A fitted model's guesses for materials that may not exist

We ran ML-r2SCAN+rVV10 on the (102) surface of Sr3SnSe4 (Pmmm) and found that its ionization potential (IP) is 4.15 eV.
We ran ML-r2SCAN on a CdGeSe2(010) slab (Pmc21, #26) and found that its ionization potential (IP) is 5.27 eV.
When a KHfSnTaO6(110) slab (F-43m, #216) is calculated with ML-r2SCAN, the ionization potential (IP) is 5.61 eV.
We ran ML-r2SCAN+rVV10 on a La3Y3In3Te12As(212) slab (Pc, #7) and found that its ionization potential (IP) is 5.09 eV.
When a Cs2Ho2ScGe6BiTe14(001) slab (C2/m, #12) is calculated with ML-r2SCAN+rVV10 (remark: 4f levels left out), the ionization potential (IP) is 3.30 eV.
We ran ML-r2SCAN on a Rb6Xe3NF21(110) slab (Pmn21, #31) and found that its ionization potential (IP) is 7.15 eV.
We ran ML-r2SCAN on a CdSb2O6(0001) slab (P-31m, #162) and found that its ionization potential (IP) is 7.42 eV.
We ran ML-PBEsol on a Ba5SrO6(131) slab (C2/m, #12) and found that its ionization potential (IP) is 3.19 eV.
We ran ML-r2SCAN on a CaAl2O4(010) slab (P21/c, #14) and found that its ionization potential (IP) is 5.96 eV.
We ran ML-PBEsol on the (112) surface of Cd4YAl5MoO16 (I-4m2) and found that its ionization potential (IP) is 6.00 eV.
We ran ML-r2SCAN+rVV10 on a BeGa2O4(103) slab (I-42m, #121) and found that its ionization potential (IP) is 7.27 eV.
When a LuNdO3(10-14) slab (R-3c, #167) is calculated with ML-r2SCAN (remark: 4f levels left out), the ionization potential (IP) is 5.60 eV.
When a Li2BiTe3(11-1) slab (P-1, #2) is calculated with ML-r2SCAN, the ionization potential (IP) is 5.04 eV.
When an ordered Ca0.5Sr0.5Cu2O2(001) slab (I-4m2, #119) is calculated with ML-r2SCAN, the ionization potential (IP) is 3.65 eV.
We ran ML-r2SCAN on a MgHgPtO4(010) slab (Imma, #74) and found that its ionization potential (IP) is 5.57 eV.
When a Ca2GeSe4(210) slab (Pnma, #62) is calculated with ML-r2SCAN, the ionization potential (IP) is 5.49 eV.